Estimated by a model fitted to DFT

According to ML-estimated HSE06 hybrid DFT, the (H(i) + Sb(Si)) complex in low quartz (SiO2) has an E_b (Sb(Si)⁻ + H(i)⁺ -> (Sb(Si)-H(i))⁰, energy cost of separating the pair) of 3.07 eV.
At the ML-HSE06 hybrid DFT level, Be on Hf's site next to interstitial Ni in monoclinic HfO2 (P21/c) (remark: shallow levels aren't counted) shows a trap level E_t − E_v (−/0) of 2.94 eV.
At the ML-predicted HSE06 hybrid DFT level, C on B's site next to K on B's site in h-BN (P63/mmc) (remark: shallow levels aren't counted) shows a trap depth E_c − E_t (0/+) of 4.24 eV.
At the ML-estimated HSE06 hybrid DFT level, the (N(i) + Al(Mg)) complex in rock-salt MgO shows an E_b (Al(Mg)⁺ + N(i)⁻ -> (Al(Mg)-N(i))⁰, energy cost of separating the pair) of 0.85 eV.
At the ML-estimated HSE06 hybrid DFT level, the (Co(i) + Be(Al)) complex in α-Al2O3 (remark: shallow levels aren't counted) shows a trap level E_t − E_v (2−/−) of 7.54 eV.
According to ML-estimated HSE06 hybrid DFT, Al on Hf's site next to a vacancy of O in HfZrO4 (Pc) (an ordered alloy) (remark: shallow levels aren't counted) has a trap level E_t − E_v (3−/−) of 5.39 eV.
At the ML-HSE06 hybrid DFT level, the (Mn(i) + As(Si)) complex in diamond cubic Si (remark: shallow levels aren't counted) shows a trap level E_t − E_v (0/+) of 0.86 eV.
At the surrogate HSE06 hybrid DFT level, the (I(N) + Ca(Si)) complex in β-Si3N4 shows an E_b (Ca(Si)⁰ + I(N)²⁺ -> (Ca(Si)-I(N))²⁺, energy cost of separating the pair) of 2.11 eV.
At the surrogate HSE06 hybrid DFT level, the (F(i) + C(Sn)) complex in tetragonal rutile SnO2 shows an E_b (E_F at the CBM, energy cost of separating the pair) of 0.66 eV.
At the estimated HSE06 hybrid DFT level, Li on Si's site next to Zn on Si's site in ZrSiO4 (I41/amd) shows an E_b (Li(Si)⁰ + Zn(Si)⁰ -> (Li(Si)-Zn(Si))⁰, energy cost of separating the pair) of 1.31 eV.
According to ML-estimated HSE06 hybrid DFT, the (Co(i) + Ge(Be)) complex in wurtzite BeO has an E_b (E_F at midgap, energy cost of separating the pair) of 0.1 eV.
According to surrogate HSE06 hybrid DFT, the (F(i) + Cr(i)) complex in 4H-SiC has an E_b (neutral pair from neutral constituents, energy cost of separating the pair) of 3.51 eV.
According to ML-HSE06 hybrid DFT, the (Mn(Al) + Hf(Al)) complex in wurtzite AlN (P63mc, No. 186) has an E_b (Hf(Al)⁺ + Mn(Al)²⁺ -> (Hf(Al)-Mn(Al))³⁺, energy cost of separating the pair) of -1.06 eV.
At the estimated r2SCAN meta-GGA level, Pt(i) diffusion in cuprite Cu2O (net charge 0) shows a migration barrier of 0.83 eV.
According to estimated HSE06 hybrid DFT, the (W(Zr) + Si(Zr)) complex in m-ZrO2 (remark: shallow levels aren't counted) has a trap level E_t − E_v (2+/3+) of 0.34 eV.
At the ML-estimated HSE06 hybrid DFT level, the (P(Ga) + C(O)) complex in β-Ga2O3 (remark: shallow levels aren't counted) shows a trap level E_t − E_v (+/2+) of 2.69 eV.
According to ML-estimated HSE06 hybrid DFT, the (Zn(Ge) + Zn(Ge)) complex in α-quartz GeO2 (remark: shallow levels aren't counted) has a trap level E_t − E_v (0/+) of 0.51 eV.
According to ML-estimated HSE06 hybrid DFT, P on Sn's site next to a vacancy of O in α-SnO (P4/nmm) (remark: shallow levels aren't counted) has a trap depth E_c − E_t (+/3+) of 0.48 eV.
At the ML-estimated HSE06 hybrid DFT level, the (W(Ti) + P(O)) complex in rutile TiO2 (remark: shallow levels aren't counted) shows a trap depth E_c − E_t (7+/8+) of 2.86 eV.
According to surrogate r2SCAN meta-GGA, the vanadium–vacancy pair moving on the C sublattice in rock-salt TiC has a migration barrier of 4.71 eV.
According to ML-HSE06 hybrid DFT, C(i) diffusion in ordered zinc-blende Si0.5Ge0.5 (doubly negative) has a migration barrier of 0.91 eV.
At the ML-estimated HSE06 hybrid DFT level, the (Ni(i) + S(As)) complex in zinc-blende GaAs (F-43m, No. 216) shows an E_b (neutral pair from neutral constituents, energy cost of separating the pair) of 0.09 eV.
At the surrogate HSE06 hybrid DFT level, the (Ge(Zn) + Fe(Zn)) complex in B4 ZnO shows an E_b (E_F at the CBM, energy cost of separating the pair) of 0.12 eV.
At the ML-estimated HSE06 hybrid DFT level, a vanadium interstitial next to a substitutional Be impurity in C (Fd-3m, No. 227) shows an E_b (E_F at midgap, energy cost of separating the pair) of 4.39 eV.